1. CaZn2As2 (#164), Li_Ca defect: ML-DD-RSH-CAM (remark: further charges may be stable) acceptor level (−1/0) above E_v 0.0 eV
2. MgV2O4 (Cm): ML-r2SCAN+U m_h 7 m0
3. amorphous Si0.79B0.12Al0.09OxNy (N/(N+O) = 0.78): ML-r2SCAN+rVV10 (remark: a learned potential made the glass) mass density 2.9 g/cm^3
4. Al (#194), dilute Te impurity: ML-r²SCAN solution energy relative to the elemental solute 1.7 eV